Surrogate-model predictions

ML-predicted r2SCAN+rVV10 gives the P63/mmc NiSb(10-10)/Fm-3m ZrN(100) interface a work of separation of 1.39 J/m². ML-predicted r2SCAN+rVV10 gives the F-43m GaN(100)/P42/mnm CoF2(100) interface a work of separation of 2.06 J/m². ML-predicted r2SCAN+rVV10 gives the I4/mcm CuAl2(110)/P4/mmm K2PtCl4(100) interface (remark: this method failed a lab check: work of separation) a work of separation of 0.43 J/m². ML-predicted r2SCAN+rVV10 gives Au(111) on V-ended VB2(0001) (aluminium diboride structure) (remark: this method has passed no lab check, and failed one on pairs that react) a work of separation of 4.3 J/m². ML-predicted r2SCAN+rVV10 gives the Pm-3n Nb3Ge(110)/P63/mmc NiAs(10-10) interface a work of separation of 4.43 J/m². ML-predicted r2SCAN+rVV10 predicts that the Pm-3m TbHg(111)/Pnma SrCO3(001) interface (remark: this method failed a lab check: work of separation) has a work of separation of 1.25 J/m². ML-predicted r2SCAN+rVV10 predicts that the Fdd2 PtF4(010)/P2/c InNbO4(010) interface has a work of separation of 1.02 J/m². ML-predicted r2SCAN+rVV10 predicts that Fm-3m Ir(111) on P63/mmc BaNiO3(11-20) (remark: this method failed a lab check: work of separation) has a work of separation of 1.86 J/m².